In₀.₄₃₇₅Ga₀.₅₆₂₅As₀.₉₃₇₅Sb₀.₀₆₂₅/GaAs heterojunction, (001) orientation, at the in-plane lattice constant of GaSb by ML-HSE06 + spin-orbit coupling (remark: this method failed a lab check) -> conduction-band offset (GaAs minus In₀.₄₃₇₅Ga₀.₅₆₂₅As₀.₉₃₇₅Sb₀.₀₆₂₅) 0.1 eV
In0.125Ga0.875As/In0.4375Ga0.5625As0.3125P0.6875 on GaAs(001) by ML-HSE06 + spin-orbit coupling (remark: this method failed a lab check) -> conduction-band offset (In₀.₄₃₇₅Ga₀.₅₆₂₅As₀.₃₁₂₅P₀.₆₈₇₅ minus In₀.₁₂₅Ga₀.₈₇₅As) 0.2 eV
Ge₀.₁₈₇₅Si₀.₈₁₂₅/Ge₀.₂₅Si₀.₇₅ heterojunction, (001) orientation, at the in-plane lattice constant of Si₀.₂₅Ge₀.₇₅ by ML-HSE06 + spin-orbit coupling (remark: this method failed a lab check) -> conduction-band offset (Si₀.₇₅Ge₀.₂₅ minus Si₀.₈₁₂₅Ge₀.₁₈₇₅) 0.1 eV
GaSb/In0.0625Al0.3125Ga0.625P on InP(001) by ML-HSE06 + spin-orbit coupling (remark: this method failed a lab check) -> conduction-band offset (In₀.₀₆₂₅Al₀.₃₁₂₅Ga₀.₆₂₅P minus GaSb) -0.4 eV
Al₀.₂₅In₀.₇₅P/AlAs heterojunction, (001) orientation, at the in-plane lattice constant of In₀.₁₂₅Al₀.₈₇₅As by ML-HSE06 + spin-orbit coupling (remark: this method failed a lab check) -> conduction-band offset (AlAs minus In₀.₇₅Al₀.₂₅P) 0.0 eV
Cd₀.₇₅Zn₀.₂₅Se/In₀.₂₅Al₀.₇₅As₀.₅₆₂₅Sb₀.₄₃₇₅ heterojunction, (001) orientation, at the in-plane lattice constant of InP by ML-HSE06 + spin-orbit coupling (remark: this method failed a lab check) -> conduction-band offset (In₀.₂₅Al₀.₇₅As₀.₅₆₂₅Sb₀.₄₃₇₅ minus Zn₀.₂₅Cd₀.₇₅Se) 1.0 eV
Cd₀.₅Zn₀.₅Se/Al₀.₃₇₅In₀.₆₂₅As heterojunction, (001) orientation, at the in-plane lattice constant of InP by ML-HSE06 + spin-orbit coupling (remark: this method failed a lab check) -> conduction-band offset (In₀.₆₂₅Al₀.₃₇₅As minus Zn₀.₅Cd₀.₅Se) 0.1 eV
Ga₀.₅In₀.₅P/Al₀.₆₈₇₅Ga₀.₃₁₂₅As₀.₇₅Sb₀.₂₅ heterojunction, (110) orientation, at the in-plane lattice constant of GaAs by ML-HSE06 + spin-orbit coupling (remark: this method failed a lab check) -> conduction-band offset (Al₀.₆₈₇₅Ga₀.₃₁₂₅As₀.₇₅Sb₀.₂₅ minus In₀.₅Ga₀.₅P) -0.1 eV
InSb₀.₁₈₇₅As₀.₈₁₂₅/AlSb₀.₉₃₇₅As₀.₀₆₂₅ heterojunction, (110) orientation, at the in-plane lattice constant of GaSb by ML-HSE06 + spin-orbit coupling (remark: this method failed a lab check) -> conduction-band offset (AlAs₀.₀₆₂₅Sb₀.₉₃₇₅ minus InAs₀.₈₁₂₅Sb₀.₁₈₇₅) 1.3 eV
In₀.₅Ga₀.₅As₀.₉₃₇₅P₀.₀₆₂₅/In₀.₃₁₂₅Al₀.₃₇₅Ga₀.₃₁₂₅As₀.₆₈₇₅Sb₀.₃₁₂₅ heterojunction, (001) orientation, at the in-plane lattice constant of GaSb by ML-HSE06 + spin-orbit coupling (remark: this method failed a lab check) -> conduction-band offset (In₀.₃₁₂₅Al₀.₃₇₅Ga₀.₃₁₂₅As₀.₆₈₇₅Sb₀.₃₁₂₅ minus In₀.₅Ga₀.₅As₀.₉₃₇₅P₀.₀₆₂₅) 0.5 eV
Ga₀.₇₅In₀.₂₅Sb/Ga₀.₈₁₂₅In₀.₁₈₇₅Sb heterojunction, (001) orientation, at the in-plane lattice constant of In₀.₂₅Al₀.₇₅As by ML-HSE06 + spin-orbit coupling (remark: this method failed a lab check) -> conduction-band offset (In₀.₁₈₇₅Ga₀.₈₁₂₅Sb minus In₀.₂₅Ga₀.₇₅Sb) 0.0 eV
ZnTe/MgTe₀.₃₇₅S₀.₆₂₅ heterojunction, (001) orientation, at the in-plane lattice constant of ZnTe by ML-HSE06 + spin-orbit coupling (remark: this method failed a lab check) -> conduction-band offset (MgS₀.₆₂₅Te₀.₃₇₅ minus ZnTe) -0.1 eV
Ga₀.₅Al₀.₅N/In₀.₀₆₂₅Al₀.₃₁₂₅Ga₀.₆₂₅N heterojunction, (101̄0) orientation, at the in-plane lattice constant of In₀.₂₅Al₀.₇₅N by ML-HSE06 + spin-orbit coupling (remark: this method failed a lab check) -> conduction-band offset (In₀.₀₆₂₅Al₀.₃₁₂₅Ga₀.₆₂₅N minus Al₀.₅Ga₀.₅N) -0.4 eV
In0.1875Ga0.8125As0.75P0.25/GaAs0.9375P0.0625 on GaAs(001) by ML-HSE06 + spin-orbit coupling (remark: this method failed a lab check) -> conduction-band offset (GaAs₀.₉₃₇₅P₀.₀₆₂₅ minus In₀.₁₈₇₅Ga₀.₈₁₂₅As₀.₇₅P₀.₂₅) 0.1 eV
Al₀.₈₇₅In₀.₁₂₅As/In₀.₀₆₂₅Ga₀.₉₃₇₅As₀.₁₈₇₅P₀.₈₁₂₅ heterojunction, (110) orientation, at the in-plane lattice constant of GaAs by ML-HSE06 + spin-orbit coupling (remark: this method failed a lab check) -> conduction-band offset (In₀.₀₆₂₅Ga₀.₉₃₇₅As₀.₁₈₇₅P₀.₈₁₂₅ minus In₀.₁₂₅Al₀.₈₇₅As) 0.1 eV
In0.3125Al0.6875As/In0.5Ga0.5As on InP(001) by ML-HSE06 + spin-orbit coupling (remark: this method failed a lab check) -> conduction-band offset (In₀.₅Ga₀.₅As minus In₀.₃₁₂₅Al₀.₆₈₇₅As) -0.8 eV
Ge0.875Sn0.125/GaAs on GaP(001) by ML-HSE06 + spin-orbit coupling (remark: this method failed a lab check) -> conduction-band offset (GaAs minus Ge₀.₈₇₅Sn₀.₁₂₅) 0.4 eV
Si0.9375Sn0.0625/Ge on Ge0.9375Sn0.0625(110) by ML-HSE06 + spin-orbit coupling (remark: this method failed a lab check) -> conduction-band offset (Ge minus Si₀.₉₃₇₅Sn₀.₀₆₂₅) 0.3 eV
AlSb/In₀.₄₃₇₅Al₀.₁₈₇₅Ga₀.₃₇₅As heterojunction, (001) orientation, at the in-plane lattice constant of Hg₀.₁₂₅Mg₀.₈₇₅S by ML-HSE06 + spin-orbit coupling (remark: this method failed a lab check) -> conduction-band offset (In₀.₄₃₇₅Al₀.₁₈₇₅Ga₀.₃₇₅As minus AlSb) -0.2 eV
Si/In₀.₀₆₂₅Al₀.₆₂₅Ga₀.₃₁₂₅As₀.₉₃₇₅Sb₀.₀₆₂₅ heterojunction, (110) orientation, at the in-plane lattice constant of Ge by ML-HSE06 + spin-orbit coupling (remark: this method failed a lab check) -> conduction-band offset (In₀.₀₆₂₅Al₀.₆₂₅Ga₀.₃₁₂₅As₀.₉₃₇₅Sb₀.₀₆₂₅ minus Si) 0.6 eV
Al0.75Ga0.25Sb/In0.0625Al0.1875Ga0.75As0.375P0.0625Sb0.5625 on GaSb(110) by ML-HSE06 + spin-orbit coupling (remark: this method failed a lab check) -> conduction-band offset (In₀.₀₆₂₅Al₀.₁₈₇₅Ga₀.₇₅As₀.₃₇₅P₀.₀₆₂₅Sb₀.₅₆₂₅ minus Al₀.₇₅Ga₀.₂₅Sb) -0.8 eV
Ga₀.₆₈₇₅In₀.₃₁₂₅As/In₀.₂₅Al₀.₅₆₂₅Ga₀.₁₈₇₅As₀.₈₇₅Sb₀.₁₂₅ heterojunction, (001) orientation, at the in-plane lattice constant of GaAs by ML-HSE06 + spin-orbit coupling (remark: this method failed a lab check) -> conduction-band offset (In₀.₂₅Al₀.₅₆₂₅Ga₀.₁₈₇₅As₀.₈₇₅Sb₀.₁₂₅ minus In₀.₃₁₂₅Ga₀.₆₈₇₅As) 0.5 eV
CdSe/AlSb₀.₃₁₂₅As₀.₆₈₇₅ heterojunction, (001) orientation, at the in-plane lattice constant of GaSb by ML-HSE06 + spin-orbit coupling (remark: this method failed a lab check) -> conduction-band offset (AlAs₀.₆₈₇₅Sb₀.₃₁₂₅ minus CdSe) 0.8 eV
GaAs0.9375Sb0.0625/GaAs0.5625Sb0.4375 on GaAs(001) by ML-HSE06 + spin-orbit coupling (remark: this method failed a lab check) -> conduction-band offset (GaAs₀.₅₆₂₅Sb₀.₄₃₇₅ minus GaAs₀.₉₃₇₅Sb₀.₀₆₂₅) 0.2 eV